crystal	space group	functional	Fermi-level density of states [per eV per atom]
monoclinic BiCF	C2/m	ML-r2SCAN meta-GGA	0.126
hexagonal Mn4Sb3Cu	P-6m2	ML-r2SCAN meta-GGA	0.415
tetragonal Pd5CaSe2	I4/mmm	ML-r2SCAN meta-GGA	0.595
tetragonal CuPtSe2	P42/m	ML-r2SCAN+rVV10	0.333